Neural-network predictions for known or invented materials:

Q: What does ML-r²SCAN give for Sc2CaOs4P4 [I4/mmm]?
A: The predicted bandgap energy is 0.00 eV.

Q: What does ML-r2SCAN+rVV10 with HSE06 band edges give for the single-layer PdSe2/Cr (110) interface (remark: this method failed a lab check)?
A: The n-type SBH is 1.14 eV.

Task: estimate the ML-r²SCAN result for Ta6Ti5Si6B16 [P-3].
Answer: predicted bandgap energy 0.00 eV

Q: What does ML-r²SCAN give for a (013)-oriented Ta5SiC2 surface [Immm]?
A: The work function Φ is 4.01 eV.

Q: What does ML-r²SCAN give for Pb7Mn2Si6O21 [P-1]?
A: The hole mass is 19.7 m_0.

Task: estimate the ML-r2SCAN+rVV10 result for monolayer phosphorene on Nb(110).
Answer: unrelaxed work of separation W_sep 5.18 J m⁻²

Q: What does ML-r2SCAN+rVV10 give for Ni (001) bonded to C (111) (diamond type) (remark: this method failed a lab check)?
A: The work of separation is 2.48 J m⁻².

Q: What does ML-r²SCAN give for YAgSe2 [P4/nmm]?
A: The static dielectric constant ε0 is 21.8.

Q: What does ML-r²SCAN give for Ba4Mn2Ti2O11 [P4_2/mmc]?
A: The hole mass is 1.41 m_0.

Task: estimate the ML-r²SCAN result for a (100)-oriented Ba8InPdAu2 surface [Pmm2].
Answer: specific surface energy 0.38 J m⁻²

Task: estimate the ML-r²SCAN result for glassy Al0.47Mg0.33La0.2O1.335 (remark: a learned potential made the glass).
Answer: formation energy per atom -3.16 eV per atom

Q: What does ML-r2SCAN, quasi-harmonic to first order give for MgAl3 [P63/mmc]?
A: The average linear CTE at 300 K (r2SCAN) is 18.5 ppm/K.

Task: estimate the ML-r2SCAN+rVV10 with HSE06 band edges result for RuAl (110) bonded to thortveitite-structured Y2Si2O7 (111).
Answer: n-type SBH 2.41 eV

Q: What does ML-DD-RSH-CAM give for In at the Cd position in ordered Mg0.5Cd0.5Se [P-4m2] (remark: further charges may be stable)?
A: The ε(+1/0) − Ev is 3.11 eV.

Q: What does ML-r²SCAN give for Ba solute in Mo at 400 K?
A: The GB segregation free energy is -2.55 eV.

Task: estimate the ML-r2SCAN+rVV10 result for K2TlInSe4 [I-4].
Answer: predicted bandgap energy 1.39 eV

Task: estimate the ML-r2SCAN+rVV10 result for glassy Zr0.51Ta0.39Bi0.05Ti0.05O2.17 (remark: a learned potential made the glass).
Answer: formation energy per atom -3.30 eV per atom

Q: What does ML-r2SCAN+rVV10 give for Zn6TiO8 [Fm-3m]?
A: The predicted bandgap energy is 2.44 eV.

Task: estimate the ML-r2SCAN+rVV10 with HSE06 band edges result for Fe on Dy's site in DyAsSe3 [P21/m] (in the growth that favours it most) (remark: further charges may be stable).
Answer: formation energy (EF = Eg/2) 0.87 eV

Q: What does ML-r2SCAN+rVV10 give for Sn9H16Cl2O3 [P-1]?
A: The enthalpy of formation is -0.37 eV per atom.

Task: estimate the ML-r²SCAN result for ordered Ba0.4Ca0.6F2 [C2/m].
Answer: average lattice thermal conductivity κL at 300 K without isotope scattering (Boltzmann transport equation, r2SCAN) 1.59 W/mK

Task: estimate the ML-r2SCAN+rVV10 result for a (111)-oriented PbBr2 surface [Fm-3m].
Answer: E_vac − E_VBM 6.96 eV

Task: estimate the ML-r2SCAN with hybrid band edges result for amorphous Ta0.7Lu0.3O1.34N0.57 on 4H-SiC (remark: a learned potential made the glass; this method failed a lab check).
Answer: electron tunneling barrier -0.31 eV

Task: estimate the ML-r2SCAN+rVV10 result for MgHfSb2 [P-3m1].
Answer: compression modulus 68 GPa